Predictions of a model fitted to DFT for possibly hypothetical materials

Calculations on CsTl2AuTe2 (cesium thallium gold telluride) (space group Pnma, No. 62) with ML-r²SCAN yield a frequency ω of the strongest infrared-active mode of 89 cm⁻¹.
With ML-r2SCAN with HSE06 band edges, we obtain for F on O's site in SrSnO3 (space group Pnma) (in the growth that favours it most) (remark: further charges may be stable) a formation energy at the VBM for charge state 0 of 1.38 eV.
With ML-r²SCAN, we obtain for SmMgAl2Zn5F2 (space group I4/mmm) an ε2 at 1.5 eV excluding the intraband (Drude) term of 35.0.
Calculations on Zn5GaAl2 (space group Immm) with ML-r²SCAN yield a spectral width of the hyperbolic regime of 0.000 eV.
Calculations on MgBiMnFeO6 (space group Pc, No. 7) with ML-r2SCAN+U shifted to the HSE06 gap yield a birefringence in the long-wavelength limit of 0.039.
With ML-r2SCAN+rVV10, we obtain for Pm-3m LaMg (100) with a Fd-3m YRh2 (100) overlayer a shortest interatomic distance across the interface of 2.59 Å.
Calculations on the Ga0.875Al0.125As/MgS heterojunction, pseudomorphic on GaAs(110) with ML-HSE06 + SOC yield a predicted Eg(Al0.125Ga0.875As) of 1.46 eV.
Calculations on Sc4PdZn intermetallic (space group C2/c, No. 15) with ML-r²SCAN yield an ε2 at 1.25 eV excluding the intraband (Drude) term of 28.8.